Learned estimates of DFT results (not first-principles results):

Compound  Symmetry  Case  Method  E_form [eV]
Ti2Nb2N3  Pmma  neutral N vacancy, N-rich  ML-DFT-r2SCAN  2.79
Ag2BiSbTe4  R-3m  neutral Sb vacancy, Sb-rich  ML-r2SCAN+rVV10  0.50
Mn₃Sn₂Au₃  P2/c  neutral gold-site vacancy, Au-rich chemical potentials  ML-DFT-r2SCAN  0.81
Ta₂V₂SiC₃  P6₃/mmc  neutral silicon-site vacancy, Si-rich chemical potentials  ML-DFT-r2SCAN  0.37
SrAl₂O₄  P2₁/c  neutral oxygen-site vacancy, O-rich chemical potentials  ML-DFT-r2SCAN  6.41
Cu₃Al₁₅TeS₂₃  P1  neutral copper-site vacancy, Cu-rich chemical potentials  ML-r2SCAN+rVV10  0.48
Eu₃InN  C2/m  neutral nitrogen-site vacancy, N-rich chemical potentials  ML-r2SCAN+rVV10  2.44
Al4Fe3Ni8Te4S8  P21/m  neutral S vacancy, S-rich  ML-DFT-r2SCAN  3.37
ErAlTe3  R3m  neutral Te vacancy, Te-rich  ML-HSE06+D3  2.68
CaV₃O₆  P4₂/nmc  neutral oxygen-site vacancy, O-rich chemical potentials  ML-DFT-r2SCAN  4.92
Zr₅In₂C₃  R3̄m  neutral zirconium-site vacancy, Zr-rich chemical potentials  ML-DFT-r2SCAN  5.25
Mn₃Zn₃N  Fd3̄m  neutral nitrogen-site vacancy, N-rich chemical potentials  ML-DFT-r2SCAN  2.12
ScWGe₂  Pnma  neutral tungsten-site vacancy, W-rich chemical potentials  ML-DFT-r2SCAN  0.85
Ag₄Sn₃Se₈  P4₁32  neutral silver-site vacancy, Ag-rich chemical potentials  ML-r2SCAN+rVV10  0.51
CrSb  Pnma  neutral Sb vacancy, Sb-rich  ML-DFT-r2SCAN  2.13
Ag₂S  Cmcm  neutral sulfur-site vacancy, S-rich chemical potentials  ML-r2SCAN+rVV10  1.74
Sc₃BiO₆  R3̄  neutral oxygen-site vacancy, O-rich chemical potentials  ML-DFT-r2SCAN  4.80
NbSi₂  I4/mmm  neutral niobium-site vacancy, Nb-rich chemical potentials  ML-DFT-r2SCAN  4.00
byströmite (MgSb₂O₆)  -  neutral oxygen-site vacancy, O-rich chemical potentials  ML-DFT-r2SCAN  3.93
ScSi2Te9Pd9Rh  P4/mmm  neutral Te vacancy, Te-rich  ML-DFT-r2SCAN  1.85
TiSiO₄  Cmmm  neutral titanium-site vacancy, Ti-rich chemical potentials  ML-DFT-r2SCAN  14.74
AgMnTe₂  R3̄m  neutral tellurium-site vacancy, Te-rich chemical potentials  ML-DFT-r2SCAN  1.20
CeGe₂O₂  P4/mbm  neutral cerium-site vacancy, Ce-rich chemical potentials  ML-DFT-r2SCAN  5.31
Hf₂Ta₂C₃N  P4/mmm  neutral nitrogen-site vacancy, N-rich chemical potentials  ML-DFT-r2SCAN  2.17
Y₂AgGa  Pmma  neutral gallium-site vacancy, Ga-rich chemical potentials  ML-DFT-r2SCAN  1.94
Bi₃PSe₂  C2/c  neutral bismuth-site vacancy, Bi-rich chemical potentials  ML-r2SCAN+rVV10  -0.61
Ca₂Pt₂Ga  C2/c  neutral platinum-site vacancy, Pt-rich chemical potentials  ML-DFT-r2SCAN  2.59
RaPtS2  Cmcm  neutral S vacancy, S-rich  ML-DFT-r2SCAN  2.52
PdPtIn  P6̄m2  neutral platinum-site vacancy, Pt-rich chemical potentials  ML-DFT-r2SCAN  0.78
ZnAs₂  P4₁2₁2  neutral zinc-site vacancy, Zn-rich chemical potentials  ML-DFT-r2SCAN  2.68
MnPt₂Pd₃  Cmmm  neutral manganese-site vacancy, Mn-rich chemical potentials  ML-DFT-r2SCAN  2.78
Hf₁₇SnO₁₉N₁₁  Cm  neutral nitrogen-site vacancy, N-rich chemical potentials  ML-DFT-r2SCAN  3.07